Machine-learning estimates, not calculations

BeO (P63mc), Ti migration by the interstitial mechanism, wurtzite, charge +1 by estimated r2SCAN -> migration barrier 1.54 eV
4H-silicon carbide (P6₃mc), substitutional As on the Si site adjacent to substitutional Ga on the C site by ML-predicted HSE06 (remark: shallow levels aren't counted) -> transition level above valence band (+1/0) 0.72 eV
ZnTe (F-43m), vacancy of Zn next to interstitial O by estimated HSE06 (remark: shallow levels aren't counted) -> transition level above valence band (0/-1) 0.45 eV
aluminum nitride (AlN), substitutional C on the N site adjacent to the vanadium interstitial by ML-predicted HSE06 -> binding energy (positive if they attract) (C_N(-1) + vanadium_i(+1) → C_N–vanadium_i(0)) 1.31 eV